At the ML-DFT-r2SCAN level, VMnN (space group C2/m) shows a Drude plasma frequency of 3.02 eV. At the ML-DFT-r2SCAN level, Fe5Cu6Zn (space group Immm) shows a Drude plasma frequency of 5.68 eV. According to ML-DFT-r2SCAN, CFe₂Ge₂MgZr (space group Cm) has a Drude plasma frequency of 1.90 eV. At the ML-DFT-r2SCAN level, SrIr2Ga2B (space group P4/mmm) shows a Drude plasma frequency of 3.84 eV.